| Compound | Space group | Theory | Static permittivity |
|---|---|---|---|
| C16H8S3 | Pmn21 | ML-r²SCAN and r²SCAN+rVV10 | 4.2 |
| SrZnCr2O8 | R-3 | ML-r2SCAN | 12 |
| NaCaBO3 | P-1 | ML-r²SCANh | 8 |
| NaCaNdF6 | P3 | ML-r2SCAN | 10 |
| Cd<sub>2</sub>SnSe<sub>4</sub> (cadmium tin selenide) | I-42m | ML-r2SCAN | 10 |
| MgAu2HfSe4 | C2/c | ML-HSEsol | 13 |
| Ba<sub>9</sub>Sr<sub>3</sub>Sn<sub>4</sub>N<sub>12</sub> (barium strontium tin nitride) | P1 | ML-r2SCAN | 26 |
| Ti<sub>7</sub>O<sub>13</sub> (titanium oxide) | P-1 | ML-r²SCAN+U and HSE06 | 45 |
| Gd<sub>12</sub>AlGa<sub>3</sub>Ni<sub>4</sub>O<sub>28</sub> | P-1 | ML-r²SCAN and HSE06 | 18 |
| Ba2MgZnFe2Br14 | P21/c | ML-r²SCAN+U and HSE06 | 8 |
| Cs2PuCl6 | P-3m1 | ML-r²SCAN+rVV10 and HSE06 | 6.2 |
| Na<sub>6</sub>ZnO<sub>4</sub> (sodium zinc oxide) | R-3m | ML-r2SCAN | 7 |
| Ba<sub>4</sub>O<sub>3</sub>(OH)<sub>2</sub> | P-3m1 | ML-HSE06 | 25 |
| Bi<sub>2</sub>SnSe<sub>4</sub> (bismuth tin selenide) | R-3m | ML-r²SCAN and r²SCAN+rVV10 | 112 |
| tetragonal gadolinium orthoniobate | - | ML-r²SCAN and HSE06 | 19 |
| Zn<sub>3</sub>Co<sub>3</sub>(AsO<sub>4</sub>)<sub>4</sub> | P2<sub>1</sub>/c | ML-r²SCAN+U and HSE06 | 8 |
| Tl<sub>5</sub>V<sub>3</sub>O<sub>12</sub> (thallium vanadium oxide) | Ia-3d | ML-r²SCAN+U and HSE06 | 22 |
| BaTaAsO<sub>6</sub> | P312 | ML-r2SCAN | 14 |
| Li<sub>8</sub>GeO<sub>6</sub> | P6<sub>3</sub>cm | ML-r2SCAN | 7 |
| intermetallic ZrCrRuAl | F-43m | ML-r2SCAN | 43 |
| Cs<sub>2</sub>PbSe<sub>3</sub> (cesium lead selenide) | Cmc2<sub>1</sub> | ML-r2SCAN | 9 |
| K<sub>3</sub>NaLi<sub>2</sub>Hg<sub>6</sub>Br<sub>6</sub>Cl<sub>12</sub> | P-1 | ML-r²SCAN and r²SCAN+rVV10 | 9 |
| Be<sub>12</sub>Zn<sub>4</sub>InGa<sub>3</sub>O<sub>20</sub> | Amm2 | ML-r2SCAN | 11 |
| Li<sub>4</sub>(OH)<sub>3</sub>Br | P2<sub>1</sub>/m | ML-r2SCAN | 4.5 |